Compound & Symmetry & Method & Cohesive energy [eV/atom] \\
\hline
GaInCaGeTe$_4$ & P4/mmm, tetragonal & ML-r2SCAN+rVV10 & 3.3 \\
BiGeSn$_6$S$_8$ & P4$_2$/mmc, tetragonal & ML-r2SCAN & 3.4 \\